| Compound | Symmetry | Theory | Result |
|---|---|---|---|
| MgPtSiO<sub>5</sub> | P1 | ML-r2SCAN | E<sub>form</sub> -2.04 eV per atom |
| LaPO<sub>4</sub>(110) slab | C222<sub>1</sub> | ML-r2SCAN | valence band maximum below the vacuum level 6.46 eV |